These calculated values have been blurred a little, so none is exact

Task: estimate the approximate HSE06 result for S on O's site next to interstitial Li in β-Ga2O3 (C2/m).
Answer: pair binding energy for (S_O–Li_i)••• from S_O•• + Li_i• (positive means attraction) -0.33 eV

Q: What does approximate HSE06 give for Li on Mg's site next to a vacancy of O in MgO (Fm-3m)?
A: The pair binding energy for (Li_Mg–V_O)• from Li_Mg′ + V_O•• (positive means attraction) is 1.97 eV.

Q: What does approximate HSE06 give for a vacancy of N next to interstitial H in wurtzite GaN (P63mc) (remark: the atom fills the vacancy)?
A: The pair binding energy for Fermi level at the valence band maximum (positive means attraction) is -0.17 eV.

Task: estimate the approximate HSE06 result for the vacancy complexed with a substitutional tellurium dopant in diamond cubic elemental silicon.
Answer: pair binding energy for (Te_Si–V_Si)× from Te_Si• + V_Si′ (positive means attraction) 2.46 eV

Q: What does approximate HSE06 give for a carbon self-interstitial complexed with boron incorporated on the silicon sublattice in 4H-carborundum?
A: The pair binding energy for (B_Si–C_i)′ from B_Si′ + C_i× (positive means attraction) is 2.31 eV.

Q: What does approximate HSE06 give for a fluorine interstitial defect complexed with tungsten incorporated on the indium sublattice in indium gallium zinc oxide (P2/m, no. 10) (an ordered alloy) (remark: F_i can rearrange into a lower defect)?
A: The pair binding energy for (W_In–F_i)• from W_In•• + F_i′ (positive means attraction) is 1.46 eV.

Q: What does approximate HSE06 give for phosphorus incorporated on the tellurium sublattice complexed with phosphorus incorporated on the tellurium sublattice in zinc-blende ZnTe?
A: The pair binding energy for (P_Te–P_Te)• from P_Te′ + P_Te′ + 3 h⁺ (positive means attraction) is 0.57 eV.

Task: estimate the approximate HSE06 result for zirconium incorporated on the aluminum sublattice complexed with germanium incorporated on the aluminum sublattice in alpha-aluminum(III) oxide (R-3c, no. 167).
Answer: pair binding energy for (Ge_Al–Zr_Al)′ from Ge_Al′ + Zr_Al× (positive means attraction) 1.33 eV

Q: What does approximate HSE06 give for hafnium incorporated on the zirconium sublattice complexed with germanium incorporated on the zirconium sublattice in baddeleyite (zirconium(IV) oxide)?
A: The pair binding energy for neutral pair from neutral constituents (positive means attraction) is 0.58 eV.

Task: estimate the approximate HSE06 result for nitrogen incorporated on the oxygen sublattice complexed with aluminum incorporated on the silicon sublattice in zircon (ZrSiO4).
Answer: pair binding energy for Fermi level in the middle of the gap (positive means attraction) -0.96 eV

Q: What does approximate HSE06 give for zirconium incorporated on the hafnium sublattice complexed with scandium incorporated on the hafnium sublattice in monoclinic hafnium(IV) oxide?
A: The pair binding energy for (Sc_Hf–Zr_Hf)× from Sc_Hf× + Zr_Hf× (positive means attraction) is -0.19 eV.

Task: estimate the approximate HSE06 result for tungsten incorporated on the hafnium sublattice complexed with nitrogen incorporated on the oxygen sublattice in hafnium zirconate (Pc, no. 7) (an ordered alloy) (remark: N_O–W_Hf(+5) may not be converged; a level of N_O–W_Hf may be missing).
Answer: pair binding energy for (N_O–W_Hf)••••• from N_O••• + W_Hf•• (positive means attraction) -0.46 eV

Task: estimate the approximate HSE06 result for a fluorine interstitial defect complexed with arsenic incorporated on the silicon sublattice in low quartz (silicon(IV) oxide) (remark: the host may rearrange around As_Si–F_i(-2); F_i can rearrange into a lower defect).
Answer: pair binding energy for (As_Si–F_i)′′ from As_Si′ + F_i′ (positive means attraction) -0.32 eV

Q: What does approximate HSE06 give for an oxygen interstitial defect complexed with a substitutional gallium dopant in diamond-cubic germanium (Fd-3m, no. 227)?
A: The pair binding energy for Fermi level at the conduction band minimum (positive means attraction) is -0.02 eV.

Q: What does approximate HSE06 give for carbon incorporated on the nitrogen sublattice complexed with carbon incorporated on the nitrogen sublattice in disilicon dinitride oxide (Cmc2_1, no. 36)?
A: The pair binding energy for Fermi level at the conduction band minimum (positive means attraction) is -1.01 eV.

Task: estimate the approximate HSE06 result for a hydrogen interstitial defect complexed with rhenium incorporated on the tungsten sublattice in 2H-tungsten(IV) selenide (remark: the donor level of Re_W is probably too deep).
Answer: pair binding energy for Fermi level at the conduction band minimum (positive means attraction) 0.45 eV